Estimated by a model fitted to DFT

{"formula": "monoclinic HfO2", "case": "nearest-neighbour pair of the Fe_i defect and the Li interstitial", "xc": "surrogate HSE06", "binding energy (positive if they attract) (Fermi level at the conduction band's bottom) [eV]": 0.26}